Output of a DFT surrogate for real and hypothetical materials (not calculations).

According to ML-DFT-r2SCAN, crystalline HfW on amorphous Al2O3 (remark: a learned potential made the glass) has a work of adhesion W$_{ad}$ for rigid separation of 3.9 J/m2.